Estimates from a network trained on simulations for real and hypothetical materials

Calculations on amorphous W89Mg11 with ML-DFT-r2SCAN (remark: a learned potential made the glass; the modulus is about 15% above a fully relaxed glass's) yield a Young's modulus of 194 GPa.
Calculations on amorphous BSeS (atomic ratio B:Se:S = 13:82:5) with ML-r2SCAN+rVV10 (remark: a learned potential made the glass) yield a Young's modulus of 13.2 GPa.
Calculations on amorphous Si25.8Mg20.3O17.8N36.1 with ML-r2SCAN+rVV10 (remark: a learned potential made the glass) yield a Young's modulus of 171 GPa.
With ML-r2SCAN+rVV10, we obtain for amorphous Al32La8O60 (remark: a learned potential made the glass) a Young's modulus of 122 GPa.
With ML-r2SCAN+rVV10, we obtain for amorphous Hf55Nb24Ba21 oxynitride with 60% N (remark: a learned potential made the glass) a Young's modulus of 105 GPa.
Calculations on amorphous ZrTeS (atomic ratio Zr:Te:S = 37:31:32) with ML-r2SCAN+rVV10 (remark: a learned potential made the glass) yield a Young's modulus of 45.9 GPa.
With ML-DFT-r2SCAN, we obtain for amorphous NiFeB (atomic ratio Ni:Fe:B = 55:32:13) (remark: a learned potential made the glass; the modulus is about 15% above a fully relaxed glass's) a Young's modulus of 137 GPa.
Calculations on amorphous CoWB (atomic ratio Co:W:B = 70:17:13) with ML-DFT-r2SCAN (remark: a learned potential made the glass; the modulus is about 15% above a fully relaxed glass's) yield a Young's modulus of 189 GPa.
Calculations on amorphous Ga33.1Ti6Zr3.9O31.9N25.1 with ML-r2SCAN+rVV10 (remark: a learned potential made the glass) yield a Young's modulus of 133 GPa.
With ML-r2SCAN+rVV10, we obtain for amorphous Sc46Si20Ga20Ge14 oxide (remark: a learned potential made the glass) a Young's modulus of 103 GPa.
Calculations on amorphous Si16.3La8.9Ti6.4Al3.9O64.5 with ML-r2SCAN+rVV10 (remark: a learned potential made the glass) yield a Young's modulus of 80 GPa.
Calculations on amorphous Ga34Zn32Zr19In15 oxide with ML-r2SCAN+rVV10 (remark: a learned potential made the glass) yield a Young's modulus of 108 GPa.
With ML-r2SCAN+rVV10, we obtain for amorphous As27Si10S48Se15 (remark: a learned potential made the glass) a Young's modulus of 13.2 GPa.
With ML-r2SCAN+rVV10, we obtain for amorphous Ti17.7Zr12.3Si3.3O66.7 (remark: a learned potential made the glass) a Young's modulus of 122 GPa.
With ML-DFT-r2SCAN, we obtain for amorphous Fe72Hf19Co9 (remark: a learned potential made the glass; the modulus is about 15% above a fully relaxed glass's) a Young's modulus of 134 GPa.
Calculations on amorphous Zn20.2Sn18.2In2O59.6 with ML-r2SCAN+rVV10 (remark: a learned potential made the glass) yield a Young's modulus of 115 GPa.
Calculations on amorphous SbTeSe (atomic ratio Sb:Te:Se = 20:24:56) with ML-r2SCAN+rVV10 (remark: a learned potential made the glass) yield a Young's modulus of 18.5 GPa.
Calculations on amorphous SiAsSe (atomic ratio Si:As:Se = 31:41:28) with ML-r2SCAN+rVV10 (remark: a learned potential made the glass) yield a Young's modulus of 27.5 GPa.
With ML-r2SCAN+rVV10, we obtain for amorphous GeTeSe (atomic ratio Ge:Te:Se = 6:75:19) (remark: a learned potential made the glass) a Young's modulus of 18.1 GPa.
With ML-r2SCAN+rVV10, we obtain for amorphous Hf73P27 oxide (remark: a learned potential made the glass) a Young's modulus of 107 GPa.
Calculations on amorphous Y42.3Sr3.7O28.1N26 with ML-r2SCAN+rVV10 (remark: a learned potential made the glass) yield a Young's modulus of 95 GPa.
Calculations on amorphous In5Si5As67Se23 with ML-r2SCAN+rVV10 (remark: a learned potential made the glass) yield a Young's modulus of 25.9 GPa.
With ML-DFT-r2SCAN, we obtain for amorphous NiTiAl (atomic ratio Ni:Ti:Al = 51:38:11) (remark: a learned potential made the glass; the modulus is about 15% above a fully relaxed glass's) a Young's modulus of 120 GPa.
Calculations on amorphous Ti15.9Zr13.2Si2.3Ta1.7O66.9 with ML-r2SCAN+rVV10 (remark: a learned potential made the glass) yield a Young's modulus of 123 GPa.
With ML-r2SCAN+rVV10, we obtain for amorphous Bi66La25Hf9 oxide (remark: a learned potential made the glass) a Young's modulus of 50.3 GPa.
With ML-DFT-r2SCAN, we obtain for amorphous CoTaB (atomic ratio Co:Ta:B = 62:12:26) (remark: a learned potential made the glass; the modulus is about 15% above a fully relaxed glass's) a Young's modulus of 207 GPa.
With ML-r2SCAN+rVV10, we obtain for amorphous N57Hf25Ge18 oxide (remark: a learned potential made the glass) a Young's modulus of 57 GPa.
With ML-r2SCAN+rVV10, we obtain for amorphous Hf81Al10Zr6Si3 oxide (remark: a learned potential made the glass) a Young's modulus of 149 GPa.
With ML-DFT-r2SCAN, we obtain for amorphous FeLaP (atomic ratio Fe:La:P = 61:7:32) (remark: a learned potential made the glass; the modulus is about 15% above a fully relaxed glass's) a Young's modulus of 126 GPa.
With ML-r2SCAN+rVV10, we obtain for amorphous Al39N43H18 at 2.060 g/cm³ (remark: a learned potential made the glass) a Young's modulus of 168 GPa.
With ML-r2SCAN+rVV10, we obtain for amorphous Si23.8B9.8Zr1.4O65 (remark: a learned potential made the glass) a Young's modulus of 50.8 GPa.
With ML-DFT-r2SCAN, we obtain for amorphous Ni83Ta17 (remark: a learned potential made the glass; the modulus is about 15% above a fully relaxed glass's) a Young's modulus of 139 GPa.